# Values estimated by a neural network

Q: What does ML-r2SCAN, quasi-harmonic to first order give for USr2BaO6 (space group C2)?
A: The mean linear thermal expansion at 300 K by r2SCAN is 10.2 10⁻⁶/K.

Q: What does an ML model of a learned potential give for amorphous SiInYLaON (18.6 at.% Si, 13.9 at.% In, 4.4 at.% Y, 2.8 at.% La, 43.5 at.% O and 16.9 at.% N)?
A: The density is 4.24 g/cm³.

Q: What does ML-r2SCAN+rVV10 give for amorphous silicon niobium phosphorus oxide (Nb/(Si+Nb+P) = 0.21, P/(Si+Nb+P) = 0.13) (remark: a learned potential made the glass)?
A: The Young's modulus is 59 GPa.

Task: estimate the ML-r2SCAN+rVV10 with HSE06 band edges result for MnAs(10-10) on a MgB4(100) substrate (remark: this method failed a lab check).
Answer: electron barrier 1.15 eV

Task: estimate the ML-r2SCAN+rVV10 result for NaAsSeO (space group Pm).
Answer: shear modulus 14.6 GPa

Task: estimate the ML-r2SCAN+rVV10 result for La(111) on NbB(010) (CrB structure) (remark: this method failed a lab check).
Answer: work of separation 2.99 J/m²

Task: estimate the ML-r2SCAN+rVV10 result for a (100)-oriented surface of NaC4 (space group C2/m).
Answer: work function 2.69 eV

Task: estimate the ML-r2SCAN+rVV10 result for CdCaAsCl (space group R-3m).
Answer: energy of formation -1.51 eV/atom

Q: What does ML-r²SCAN give for Ca6K2Si4O15 (space group P2/c) (remark: without LO-TO splitting)?
A: The top optical phonon is 1041 cm-1.

Task: estimate the ML-r²SCAN result for Zn2SnGeP4 (space group I-4) (at 300 K).
Answer: isotopically pure lattice thermal conductivity 38 W/(m K)

Q: What does ML-GW (G₀W₀@r2SCAN) give for Ca2TiO4 (space group Pnma)?
A: The estimated band gap is 6.89 eV.

Task: estimate the ML-r2SCAN+rVV10 result for SnB4TeO9 (space group Imm2).
Answer: static permittivity 18.0